| crystal | symmetry | functional | result |
|---|---|---|---|
| trigonal AgGaZnAl₄ | P3m1, #156 | ML-DFT (r2SCAN) | plasma frequency 8.07 eV |
| orthorhombic Sc₂Pt₂O₇ | Imma, #74 | ML-TASK | predicted band gap Eg 1.87 eV |
| La2Zn2O5 | C2/c | ML-DFT (r2SCAN) | orientation-averaged linear expansion coefficient α(300 K) 9.5 ppm/K |
| AlSiP | Pmn21 | ML-r2SCAN+rVV10 | predicted band gap Eg 1.28 eV |